A fitted model's guesses for possibly hypothetical materials.

According to ML-r²SCAN, Ho$_2$Sc$_2$Ge$_2$C (P3m1) has an imaginary part of the dielectric function at 633 nm of 17.9.
At the ML-r²SCAN level, Cd$_2$Cu$_9$Hg (P1) shows an imaginary part of the dielectric function at 633 nm of 8.2.
At the ML-r²SCAN level, NaLiRh$_2$C$_2$ (P4mm) shows an imaginary part of the dielectric function at 633 nm of 11.5.
At the ML-r²SCAN level, YTa$_2$Ga$_2$ (Cc) shows an imaginary part of the dielectric function at 633 nm of 15.1.
At the ML-r²SCAN level, Ti$_3$Ge (Pm$\bar{3}$m) shows an imaginary part of the dielectric function at 633 nm of 19.1.
According to ML-r²SCAN, ScYV$_2$Te$_2$ (I4mm) has an imaginary part of the dielectric function at 633 nm of 12.8.
According to ML-r²SCAN, Sr$_{12}$Zn$_4$Pd$_3$Pt$_5$ (C2/m) has an imaginary part of the dielectric function at 633 nm of 10.5.
According to ML-r²SCAN, BiPd3Pt3W2 (R32) has an imaginary part of the dielectric function at 633 nm of 28.8.
According to ML-r²SCAN, Hf$_6$PtAl$_2$ (P$\bar{6}$2m) has an imaginary part of the dielectric function at 633 nm of 20.9.
At the ML-r²SCAN level, Y$_3$CrPt$_{12}$ (Imm2) shows an imaginary part of the dielectric function at 633 nm of 24.5.
At the ML-r²SCAN level, Y$_{12}$BiSb$_3$Pt$_2$ (Fd$\bar{3}$m) shows an imaginary part of the dielectric function at 633 nm of 12.3.
At the ML-r²SCAN level, Ca$_5$Mg$_2$In (Pbam) shows an imaginary part of the dielectric function at 633 nm of 7.5.